Properties predicted by machine learning for known or invented materials:

With ML-r²SCAN, we obtain for CaSr3Cl8 [Pm-3m] an electron effective mass of 0.7 m_0. With ML-r²SCAN, we obtain for orthorhombic TiNiAg [Imma] an E_form of -0.1 eV per atom.